Estimated by a model fitted to DFT

According to ML-estimated r2SCAN+rVV10, a film of TaN (11-20) (P-6m2) on Hf2Te (001) has an interface separation energy of 2.22 J/m^2.

According to ML-estimated r2SCAN+rVV10, Fd-3m LaRh2(110) on Pm-3m ErMg(110) has an interface separation energy of 3.19 J/m^2.

According to ML-estimated r2SCAN+rVV10, Fm-3m Rh(111) on R-3m Bi(01-12) has an interface separation energy of 2.73 J/m^2.

According to ML-estimated r2SCAN+rVV10, Fm-3m Pt(100) on P63/mmc K3Bi(10-10) (remark: this method failed a lab check: work of separation) has an interface separation energy of 1.79 J/m^2.

At the ML-estimated r2SCAN+rVV10 level, a film of Ge (111) on CdF2 (111) shows an interface separation energy of 0.53 J/m^2.

According to ML-estimated r2SCAN+rVV10, a film of Cu (111) on RbDyS2 (0001) (remark: this method failed a lab check: work of separation) has an interface separation energy of 0.33 J/m^2.

At the ML-estimated r2SCAN+rVV10 level, a film of ZrTe2 (0001) on cubic TaN (100) shows an interface separation energy of 1.03 J/m^2.

According to ML-estimated r2SCAN+rVV10, a film of hexagonal CdS (10-10) on Bi2O2Se (112) has an interface separation energy of 0.6 J/m^2.